{"formula": "ZnTe (001) covered by ErPt3", "xc": "ML-r2SCAN meta-GGA", "interfacial energy σ [J/m²]": 0.52}
{"formula": "AlGaAs2 (001) covered by IrGa", "xc": "ML-r2SCAN meta-GGA", "interfacial energy σ [J/m²]": 0.73}
{"formula": "Cr3Ge on AlGaSb2(001)", "xc": "ML-r2SCAN meta-GGA", "interfacial energy σ [J/m²]": 1.68}
{"formula": "GaN (0001) covered by PtSi", "xc": "ML-r2SCAN meta-GGA", "interfacial energy σ [J/m²]": 1.01}
{"formula": "YPd3 on 3C-SiC(110)", "xc": "ML-r2SCAN meta-GGA", "interfacial energy σ [J/m²]": 1.75}
{"formula": "4H-SiC (0001) covered by PtSi", "xc": "ML-r2SCAN meta-GGA", "interfacial energy σ [J/m²]": 1.35}
{"formula": "InP (110) covered by Hf3Rh5", "xc": "ML-r2SCAN meta-GGA", "interfacial energy σ [J/m²]": 0.56}
{"formula": "HfSn on GaN(10-10)", "xc": "ML-r2SCAN meta-GGA", "interfacial energy σ [J/m²]": -0.18}
{"formula": "ZnO (0001) covered by Nb3Sn", "xc": "ML-r2SCAN meta-GGA", "interfacial energy σ [J/m²]": -1.49}
{"formula": "α-Ga2O3 (0001) covered by α-FeSi2", "xc": "ML-r2SCAN meta-GGA", "interfacial energy σ [J/m²]": -1.47}
{"formula": "ZnO (000-1) covered by IrGe", "xc": "ML-r2SCAN meta-GGA", "interfacial energy σ [J/m²]": 1.35}
{"formula": "β-Ga2O3 (001) covered by VH2", "xc": "ML-r2SCAN meta-GGA", "interfacial energy σ [J/m²]": 1.23}
{"formula": "CdZnTe2 (001) covered by Ti2Pd3", "xc": "ML-r2SCAN meta-GGA", "interfacial energy σ [J/m²]": 0.52}
{"formula": "ZnO (000-1) covered by VRh3", "xc": "ML-r2SCAN meta-GGA", "interfacial energy σ [J/m²]": 1.15}
{"formula": "H-terminated diamond (100) covered by Pd2Ge", "xc": "ML-r2SCAN meta-GGA", "interfacial energy σ [J/m²]": 1.44}
{"formula": "InGaAs2 (110) covered by ScAl3", "xc": "ML-r2SCAN meta-GGA", "interfacial energy σ [J/m²]": 0.50}
{"formula": "ScGe on InAlAs2(001)", "xc": "ML-r2SCAN meta-GGA", "interfacial energy σ [J/m²]": -0.16}
{"formula": "AlSb (001) covered by Ti4P3", "xc": "ML-r2SCAN meta-GGA", "interfacial energy σ [J/m²]": 1.15}
{"formula": "Cd2SeTe (001) covered by Hf2Si", "xc": "ML-r2SCAN meta-GGA", "interfacial energy σ [J/m²]": 0.31}
{"formula": "CdS (10-10) covered by Ta2B", "xc": "ML-r2SCAN meta-GGA", "interfacial energy σ [J/m²]": 0.86}
{"formula": "Co on 6H-SiC(0001)", "xc": "ML-r2SCAN meta-GGA", "interfacial energy σ [J/m²]": 2.52}
{"formula": "GaP (110) covered by Lu3Si5", "xc": "ML-r2SCAN meta-GGA", "interfacial energy σ [J/m²]": 0.02}
{"formula": "InGaP2 (001) covered by VH2", "xc": "ML-r2SCAN meta-GGA", "interfacial energy σ [J/m²]": 0.85}
{"formula": "Ge (111) covered by NbRh3", "xc": "ML-r2SCAN meta-GGA", "interfacial energy σ [J/m²]": 0.31}